Estimates, from a fitted model

For each compound: ML-estimated fundamental band gap [electron volts]; ML-estimated thermal conductivity [W m⁻¹ K⁻¹]; ML-estimated highest phonon frequency ω_max [cm⁻¹]; ML-estimated high-frequency dielectric constant; ML-estimated bulk modulus [GPa]
Nb2Tl3CuO12 is 2.17, 2.25, 830, 5.6, 113
InGePSe is 1.13, 6.2, 340, 9.4, 37.2
CsCeP2O6 is 3.32, 1.94, 1100, 2.55, 40.7
Ag3MoO4F is 3.03, 0.82, 850, 4.19, 64
NaGdTe2 is 2.13, 1.42, 160, 7.0, 30.4
Fe1.83Cr0.17O3 is 2.08, 8.0, 680, 6.4, 205
RbCd4In5Te12 is 1.37, 0.69, 190, 7.6, 22.0
RbAl4Si2O12 is 7.64, 4.24, 1100, 2.54, 117